Estimated by a model fitted to DFT

When P migration by the interstitial mechanism in Ge (space group Fd-3m) (diamond-cubic, charge 0) is calculated with ML-DFT (r2SCAN), the migration barrier is 0.48 eV.
When C on Hf's site next to Ni on Hf's site in monoclinic HfO2 (space group P21/c) is calculated with estimated hybrid DFT (HSE06), the complex binding energy (C(Hf)^• + Ni(Hf)^× -> (C(Hf)-Ni(Hf))^•, energy cost of separating the pair) is 1.07 eV.
We ran estimated hybrid DFT (HSE06) on Sn(Ga)-P(Ga) in GaN (gallium nitride) (remark: shallow levels aren't counted) and found that its (3+/+) charge transition level above the VBM is 2.35 eV.
We ran estimated DFT (r2SCAN) on Si-vacancy-assisted migration of Si-site Ni in Si (silicon) (singly positive) and found that its migration barrier is 1.18 eV.
When Zr diffusing interstitially in hexagonal lanthana (space group #164) (net charge 0) is calculated with ML-predicted hybrid DFT (HSE06), the migration barrier is 1.35 eV.
We ran ML-estimated hybrid DFT (HSE06) on V(O)-P(O) in MgO (magnesium oxide) and found that its complex binding energy (P(O)′ + V(O)^× -> (P(O)-V(O))′, energy cost of separating the pair) is 0.37 eV.
We ran ML-estimated hybrid DFT (HSE06) on Mn(i)-Be(Si) in beta-silicon carbide (remark: shallow levels aren't counted) and found that its (+/0) charge transition level above the VBM is 1.32 eV.
When F(i)-Co(i) in zinc-blende SiGe (space group #216) (ordered alloy structure) is calculated with estimated hybrid DFT (HSE06), the complex binding energy (E_F at midgap, energy cost of separating the pair) is 0.62 eV.
We ran surrogate hybrid DFT (HSE06) on Fe(i)-Ga(Al) in θ-aluminum oxide (space group #12) (remark: shallow levels aren't counted) and found that its (+/0) charge transition level above the VBM is 4.3 eV.
When S migration by the vacancy mechanism in BeO (space group P63mc) (wurtzite, on O's site, paired with a vacancy of O, charge +2) is calculated with estimated DFT (r2SCAN), the migration barrier is 2.66 eV.
When O(i)-Cd(Ga) in β-gallium(III) oxide is calculated with estimated hybrid DFT (HSE06), the complex binding energy (Cd(Ga)′ + O(i)′′ -> (Cd(Ga)-O(i))′′′, energy cost of separating the pair) is -0.47 eV.
When F migration by the interstitial mechanism in TiO2 (space group P42/mnm) (rutile, charge -1) is calculated with surrogate hybrid DFT (HSE06), the migration barrier is 0.58 eV.
When W(Zr)-Mo(Zr) in baddeleyite (zirconium dioxide) is calculated with surrogate hybrid DFT (HSE06), the complex binding energy (Mo(Zr)^• + W(Zr)^•• -> (Mo(Zr)-W(Zr))^•••, energy cost of separating the pair) is -0.16 eV.
We ran ML-predicted hybrid DFT (HSE06) on Ti(B)-Hf(B) in h-boron nitride (space group #194) and found that its complex binding energy (Hf(B)^• + Ti(B)^× -> (Hf(B)-Ti(B))^•, energy cost of separating the pair) is 0.74 eV.
We ran ML-predicted hybrid DFT (HSE06) on Si on Zn's site next to interstitial H in zinc-blende ZnSe (space group F-43m) and found that its complex binding energy (Si(Zn)^•• + H(i)^• -> (Si(Zn)-H(i))^•••, energy cost of separating the pair) is -0.62 eV.
When Li on Al's site next to Nb on Al's site in wurtzite AlN (space group P63mc) is calculated with ML-estimated hybrid DFT (HSE06) (remark: shallow levels aren't counted), the (0/-) charge transition level above the VBM is 4.03 eV.
When Au migration by the interstitial mechanism in GaSb (space group F-43m) (zinc-blende, charge +1) is calculated with ML-estimated hybrid DFT (HSE06), the migration barrier is 0.32 eV.
When P(O)-C(O) in low quartz (silica) is calculated with surrogate hybrid DFT (HSE06) (remark: shallow levels aren't counted), the (0/-) charge transition level above the VBM is 5 eV.
When S(P)-Mo(Ga) in GaP (gallium phosphide) is calculated with surrogate hybrid DFT (HSE06), the complex binding energy (Mo(Ga)′ + S(P)^• -> (Mo(Ga)-S(P))^×, energy cost of separating the pair) is 0.9 eV.
We ran ML-estimated DFT (r2SCAN) on N migration by the interstitial mechanism in In2O3 (space group Ia-3) (bixbyite, charge -1) and found that its migration barrier is 1.73 eV.